Output of a DFT surrogate for materials that may not exist.

Fm-3m Na2O(110) on P42/mnm MgF2(110) was studied in ML-r²SCAN+rVV10 with HSE06 band edges, where its valence band step from MgF2 to Na2O equals 4.38 eV.

the trigonal MgAl2C2(0001)/rhombohedral GaF3(0001) heterointerface, coincidence cell 3 was studied in ML-r²SCAN+rVV10 with HSE06 band edges, where its valence band step from GaF3 to MgAl2C2 equals 6.03 eV.

Within ML-r²SCAN+rVV10 with HSE06 band edges, the trigonal SrMg2As2(0001)/orthorhombic Ca2SnO4(010) heterointerface is found to have a valence band step from Ca2SnO4 to SrMg2As2 of 2.79 eV.

F-43m InSb(110) on F-43m InP(110), fit 2 was studied in ML-r²SCAN+rVV10 with HSE06 band edges, where its valence band step from InP to InSb equals 0.80 eV.

the fergusonite PrNbO4(22-1)/hexagonal K3As(0001) heterointerface was studied in ML-r²SCAN+rVV10 with HSE06 band edges (remark: 4f levels left out), where its valence band step from K3As to PrNbO4 equals -4.12 eV.

the cubic CsCl(110)/cubic KBr(100) heterointerface was studied in ML-r²SCAN+rVV10 with HSE06 band edges, where its valence band step from KBr to CsCl equals -0.32 eV.

P-3m1 MgCl2(0001) on Pm-3m BaZrO3(100) was studied in ML-r²SCAN+rVV10 with HSE06 band edges, where its valence band step from BaZrO3 to MgCl2 equals -2.93 eV.

Within ML-r²SCAN+rVV10 with HSE06 band edges, Pbca PdSe2(001) on P42/mnm SnO2(100) is found to have a valence band step from SnO2 to PdSe2 of 3.11 eV.

P2/c GdTaO4(001) on Fd-3m Si(110), fit 2 was studied in ML-r²SCAN+rVV10 with HSE06 band edges (remark: 4f levels left out), where its valence band step from Si to GdTaO4 equals -4.08 eV.

Within ML-r²SCAN+rVV10 with HSE06 band edges, the monoclinic TaON(100)/orthorhombic antiperovskite Sr3SiO(010) heterointerface is found to have a valence band step from Sr3SiO to TaON of -2.87 eV.

P21 Te2O5(100) on Pnma ThS2(011) was studied in ML-r²SCAN+rVV10 with HSE06 band edges, where its valence band step from ThS2 to Te2O5 equals -2.26 eV.

the cubic LiCl(100)/rock-salt LiF(100) heterointerface, coincidence cell 2 was studied in ML-r²SCAN+rVV10 with HSE06 band edges, where its valence band step from LiF to LiCl equals 2.35 eV.

Within ML-r²SCAN+rVV10 with HSE06 band edges, the trigonal Se(10-10)/monoclinic BiVO4(010) heterointerface is found to have a valence band step from BiVO4 to Se of 1.95 eV.

Pmc21 AlGaN2(100) [wurtzite (11-20)] on P63/mmc CuScO2(11-20) was studied in ML-r²SCAN+rVV10 with HSE06 band edges, where its valence band step from CuScO2 to AlGaN2 equals -0.42 eV.

Within ML-r²SCAN+rVV10 with HSE06 band edges, the tetragonal Ga2AsP(001) [zincblende (100)]/trigonal MgBr2(0001) heterointerface is found to have a valence band step from MgBr2 to Ga2AsP of 3.46 eV.

Within ML-r²SCAN+rVV10 with HSE06 band edges, the cubic TlBr(110)/hexagonal InGaO3(10-12) heterointerface is found to have a valence band step from InGaO3 to TlBr of 2.07 eV.